Neural-network predictions for possibly hypothetical materials (not first-principles results).

Calculations on the (100) surface plane of MgHg2S3 (#36) (from the bulk band edges) with ML-r2SCAN+rVV10 yield a VBM depth below vacuum of 6.23 eV.
With ML-r²SCAN, we obtain for Ag2CoTi2S6 (C2/m) an ε(0) of 32.0.
Calculations on the BaSn0.5Ti0.5O3–BiGaO3 heterointerface, (001) orientation, at the in-plane lattice constant of PbSn0.75Ti0.25O3 with an ML model of a dielectric-dependent hybrid with spin–orbit coupling (remark: this method failed a lab check) yield a conduction-band offset (second layer minus the first layer) of -0.80 eV.
With ML-r2SCAN+rVV10, we obtain for amorphous Si65In26B9 oxide (remark: a learned potential made the glass) an energy of formation from the elements of -2.60 eV per atom.
Calculations on oxygen diffusion via vacancies in InHf9TaO21 (#2) (ion charge: -2, path: the easiest) with ML-r2SCAN+rVV10 on a learned potential's paths yield a diffusion energy barrier of 1.18 eV.
With ML-r2SCAN+rVV10, we obtain for the Ba(110)–ruthenium diboride-type OsB2(110) interface (remark: this method failed a lab check) a work of separation W_sep of 2.44 J/m2.
Calculations on InGaO3(10-12) covered by BaGeF6(01-12) with ML-r2SCAN+rVV10 with HSE06 band edges yield a valence-band offset (film minus the substrate) of -2.42 eV.
Calculations on the (131) surface plane of Mo9O26Cl2 (#8) (from the bulk band edges) with ML-r2SCAN+rVV10 yield a VBM depth below vacuum of 8.22 eV.
With ML-r²SCAN, we obtain for K3Sr2UO6 (#12) a clamped-ion dielectric permittivity ε(∞) of 3.35.
With ML-r2SCAN+rVV10, we obtain for Sc2PtSn (P21/m) an unscreened plasma frequency of 1.85 eV.
Calculations on a native iridium interstitial (Ir_i) in Ca2IrO4 (#62) with an ML model of the study of a defect (r2SCAN, against HSE06's band edges) (remark: further charges may be stable) yield a ΔEf of the defect at midgap under optimal growth conditions for its formation of 4.48 eV.
Calculations on amorphous Ni72B28 oxynitride with 11% N with ML-r2SCAN with HSE06's shift (remark: a learned potential made the glass; this method failed a lab check) yield an estimated Tauc gap of 4.05 eV.
With ML-r²SCAN, we obtain for the InAlP2(110)–Ho interface an interfacial energy of -3.08 J/m2.
With ML-r²SCAN, we obtain for a-Pb0.6Ti0.4Ox (remark: a learned potential made the glass) a static relative permittivity εr of 23.8.
Calculations on a SrNbO3(100)/AlAs(110) Schottky contact with ML-r2SCAN+rVV10 with HSE06 band edges (remark: this method failed a lab check) yield an n-SBH of 0.77 eV.
Calculations on Y3CuIn2Se8 (Cmc21) with ML-HSE06 yield an estimated energy band gap of 1.57 eV.
Calculations on the crystalline CuRh/a-ZrO2 interface with ML-r²SCAN (remark: a learned potential made the glass; this method failed a lab check) yield an effective work function of 4.70 eV.
Calculations on the AlSb(001)–CaSi interface with ML-r2SCAN with HSE06 band edges (remark: this method failed a lab check) yield an n-SBH of 0.69 eV.
Calculations on Na2Ti12O25 (P1) with ML-HSE06 (remark: without LO-TO splitting) yield a highest phonon wavenumber at q = 0 (without LO–TO splitting) of 961 cm-1.
Calculations on Na4ZnP2 (#166) with ML-r2SCAN and r2SCAN+rVV10 yield a clamped-ion dielectric permittivity ε(∞) of 5.01.
With ML-HSE06 with spin–orbit coupling, we obtain for the Al0.375Ga0.625N–In0.25Al0.75N heterointerface, (10−10) orientation, at the in-plane lattice constant of Al0.5Ga0.5N (remark: this method failed a lab check) a valence-band offset (first layer minus the second layer) of -0.12 eV.
Calculations on a-In0.57Zr0.23Ga0.2Ox with ML-r²SCAN (remark: a learned potential made the glass) yield a static relative permittivity εr of 17.0.
With ML-r²SCAN, we obtain for LaMgCr5 (#123) a G of 37.2 GPa.
With ML-r2SCAN+rVV10, we obtain for a-S0.69As0.17Cu0.14 (remark: a learned potential made the glass) a Young's modulus (Y) of 17.9 GPa.